Estimates, from a fitted model

For each compound: ML-estimated bulk modulus B [GPa]; ML-estimated enthalpy of formation ΔH_f [eV/atom]
Mn$_2$NiPb$_4$O$_9$ (manganese nickel lead oxide): 81 -1.48
Li$_6$NiO$_4$ (lithium nickel oxide): 88 -1.89
Dy$_2$YO$_2$ (dysprosium yttrium oxide): 92 -2.53
CrSiS: 125 -0.52
NbH (niobium hydride): 175 -0.23
Cr$_4$Ge$_{23}$ (chromium germanide): 90 0.02
SbC$_2$: 47.7 0.53
Sr$_{0.26}$Mn$_{0.74}$Cr$_2$O$_4$ (strontium manganese chromium oxide): 195 -2.42